Estimates, from a fitted model

Columns: ML-estimated energy gap [eV]; ML-estimated coefficient of thermal conductivity [W/m·K]
In2Se0.2Te2.8 (F-43m): 1.00 0.8
CuCaTiO4: 1.98 3.1
Mg2In2Se5: 2.11 2.2
Li0.03Ag0.97GaGeO4: 3.38 2.0
Nb2H5CSnI1.62Br1.38: 1.50 1.7
Rb2AgAs: 1.30 0.9
Ti0.5Ag0.5O3: 1.96 3.1
ErTaMnSe6: 0.56 1.3
CsRb0.12W1.88O6: 3.32 2.0
CsAg3Se1.9S0.1: 0.95 0.25
Mn2NF (Fm-3m): 3.29 7.5
Cs2NiSe8: 1.18 0.63
Gd6RuO12: 1.93 2.1
MgAs2Se4 (C2/m): 1.48 1.5
Gd0.25Sc0.75I3: 2.71 0.74
La0.99TaP0.01NO2: 1.81 11